an ML model of a dielectric-dependent hybrid + spin-orbit coupling gives a β-AlIn0.25Ga0.75O3/β-Al0.75In0.5Ga0.75O3 heterostructure, pseudomorphic on β-Al0.25Ga1.75O3(001) (remark: this method failed a lab check) a conduction band offset of β-Al0.75In0.5Ga0.75O3 with respect to β-AlIn0.25Ga0.75O3 of -0.51 eV.
ML-r²SCAN gives Ba2 Hf3 O8 (C2/m) (remark: without LO-TO splitting) a highest optical phonon frequency at Γ of 656 cm-1.
an ML model of a dielectric-dependent hybrid + spin-orbit coupling gives a β-Al0.75In0.5Ga0.75O3/β-Al0.25In0.25Ga1.5O3 heterostructure, pseudomorphic on β-Al0.25Ga1.75O3(−201) (remark: this method failed a lab check) a valence band offset of β-Al0.75In0.5Ga0.75O3 with respect to β-Al0.25In0.25Ga1.5O3 of 0.18 eV.
ML-r²SCAN gives In2 P1 S8 (C2/m) a bulk modulus of 15.2 GPa.